Crystal  Symmetry  Case  Functional  Remark  Result
Li₂S₂O₇  No. 12  -  ML-TASK  -  predicted electronic band gap 7.64 eV
Bi₂SiO₅(100) (Cmc2₁) with a ZnS(110) (F4̄3m) overlayer  -  -  ML-r2SCAN+rVV10  this method failed a lab check  interfacial work of separation 1.03 J/m^2
ZnWO₄(110) (P2/c)/C(100) (Fd3̄m)  -  -  ML-r2SCAN+rVV10 with HSE06 band edges  -  VBO (ZnWO₄ − C) -2.25 eV
MnFe₂Pd  No. 51  -  ML-r2SCAN  -  G-modulus 60 GPa
K in Ta at 450 K  -  -  ML-r2SCAN  -  free energy of solute segregation to grain boundaries -1.79 eV
GdAsO₄  No. 14  -  ML-r2SCAN  -  static dielectric constant 12.8
β-Al1.25Ga0.75O3/β-Al0.75In0.25GaO3 on β-Al1.5Ga0.5O3(−201)  -  -  an ML model of a dielectric-dependent hybrid + spin-orbit coupling  this method failed a lab check  CBO (β-Al₀.₇₅In₀.₂₅GaO₃ − β-Al₁.₂₅Ga₀.₇₅O₃) -0.65 eV
face-centered cubic Pd  -  dilute limit of Ge doping  ML-r2SCAN  -  solution enthalpy referenced to the pure solute element -1.45 eV
a-Si₀.₈Al₀.₁₈Zr₀.₀₂O₀.₉N₀.₆₈  -  -  ML-r2SCAN with HSE06's shift  a learned potential made the glass; this method failed a lab check  predicted optical gap E_opt from Tauc extrapolation 4.49 eV
a-Si₀.₆₂Sc₀.₂₈Sr₀.₁O₀.₉₄N₀.₅₅  -  -  ML-r2SCAN  a learned potential made the glass  formation energy E_f -2.44 eV/atom
Hg₀.₃₇₅Cd₀.₁₈₇₅Mg₀.₄₃₇₅Se/Mg₀.₅Cd₀.₅S heterostructure grown on InP(001)  -  -  ML-HSE06 + spin-orbit coupling  this method failed a lab check  VBO (Hg₀.₃₇₅Cd₀.₁₈₇₅Mg₀.₄₃₇₅Se − Cd₀.₅Mg₀.₅S) 0.89 eV
interface between Pt₃Sn(111) and TiN(110)  -  -  ML-r2SCAN+rVV10  this method failed a lab check  interfacial work of separation 3.07 J/m^2